Estimated by a model fitted to DFT

Formula  Method  Remark  Result
Pm-3n Nb3Au(111) on P-3m1 MgBr2(0001)  ML-predicted r2SCAN+rVV10  this method failed a lab check: work of separation  work of interfacial separation 0.51 J m-2
Ir(111) on top of Ta2Si(112)  ML-predicted r2SCAN+rVV10  this method has passed no lab check, and failed one on pairs that react  work of separation (WoS) 5.09 J m-2
P63/mcm Zr5Al3C(0001) on Fm-3m SrF2(111)  ML-predicted r2SCAN+rVV10  this method failed a lab check: work of separation  work of interfacial separation 0.84 J m-2
Cr(110) on top of Sc2Si2O7(110)  ML-predicted r2SCAN+rVV10  this method failed a lab check: a work of adhesion's change between two substrates  work of separation (WoS) 1.33 J m-2
film of cubic ScPd3(111) on hexagonal TaGe2(0001)  ML-predicted r2SCAN+rVV10  -  work of interfacial separation 3.49 J m-2
film of cubic CoGa(111) on monoclinic NbSe3(10-1)  ML-predicted r2SCAN+rVV10  -  work of interfacial separation 1.57 J m-2
film of cubic Nb3Sn(100) on cubic TiRu(111)  ML-predicted r2SCAN+rVV10  -  work of interfacial separation 4.73 J m-2
film of W(111) (Im-3m) on trigonal IrGe4(10-10)  ML-predicted r2SCAN+rVV10  -  work of interfacial separation 3.82 J m-2
film of cubic Ba3SnO(100) on tetragonal WSi2(110)  ML-predicted r2SCAN+rVV10  -  work of interfacial separation 1.8 J m-2
Pnma CaTiO3(010) on I-4 Cu2ZnSnS4(100)  ML-predicted r2SCAN+rVV10  -  work of interfacial separation 0.41 J m-2
film of cubic Au(100) on cubic K2S(111)  ML-predicted r2SCAN+rVV10  this method failed a lab check: work of separation  work of interfacial separation 0.46 J m-2
film of cubic BeTe(110) on cubic YPtSb(110)  ML-predicted r2SCAN+rVV10  -  work of interfacial separation 0.76 J m-2